Surrogate-model predictions.

Task: estimate the ML-DFT-HSE06 result for monoclinic CsKAgH₃ (P2₁/m).
Answer: predicted band gap 3.20 eV

Task: estimate the ML-DFT-HSE06 result for monoclinic Rb₂DyGaSi₄O₁₂ (C2/m) (remark: 4f levels left out).
Answer: predicted band gap 6.21 eV

Task: estimate the ML-DFT-HSE06 result for triclinic ordered MnCu₂Te₁.₅Se₁.₅ (P1̄).
Answer: predicted band gap 0.00 eV

Q: What does ML-DFT-HSE06 give for cubic Mg₆CBi₂ (Fm3̄m)?
A: The predicted band gap is 0.04 eV.